All values below are estimates from a machine-learned model of what the named method would give, not calculations or measurements. Some random noise has been added.

With ML-estimated DFT-r2SCAN, the segregation energy (best interface site versus semiconductor bulk, negative values favour pile-up) for an interface between alpha-FeSi2 (tetragonal) and Ge(001) containing the As_Ge substitutional defect (remark: an idealized interface) is -1.6 eV.
Property: segregation energy (negative when the best interface site is more stable than a site inside the semiconductor); system: a substitutional bismuth atom at the interface of SiGe(110) with an overlayer of IrGa (remark: an idealized interface); ML-estimated DFT-r2SCAN value: -1.1 eV.
Modelling the ZrIr3/Si(111) interface with antimony substituting for Si (remark: an idealized interface) with ML-estimated DFT-r2SCAN, one finds that the interfacial dopant segregation energy is about -0.4 eV.
In the case of the Hf_i defect at the plane of contact between HfRh and Si(001) (remark: an idealized interface), the bulk-to-interface segregation energy from ML-estimated DFT-r2SCAN is about -3.24 eV.
This section concerns the Zr0.8Sc0.2O1.9/Ge(001) heterointerface hosting one palladium atom in an interstitial position (remark: an idealized interface; a learned potential made the glass), whose segregation energy (negative when the best interface site is more stable than a site inside the semiconductor) in ML-estimated DFT-r2SCAN is -0.5 eV.
For reference, the ML-estimated DFT-r2SCAN interfacial segregation energy for an interstitial molybdenum atom at the plane of contact between LaGe and Si(110) (remark: an idealized interface) is -2.6 eV.
In ML-estimated DFT-r2SCAN, the minimum segregation energy (interface minus semiconductor interior, at the most favourable site) associated with substitutional bismuth on the Si site at the boundary between SiGe(001) and a film of V3Ge (relaxed from COD 1538974) (remark: an idealized interface) is -2.1 eV.
Method: ML-estimated DFT-r2SCAN; property: minimum segregation energy (interface minus semiconductor interior, at the most favourable site); structure: one indium atom in place of a host Ge atom located at the Ge(001)/Ti5Si3 boundary (remark: an idealized interface); value: -1.0 eV.
Next is a substitutional indium atom where CaPb3 meets Si(001) (remark: an idealized interface), where ML-estimated DFT-r2SCAN puts the best-site segregation energy (interface minus semiconductor interior) at about -1.55 eV.
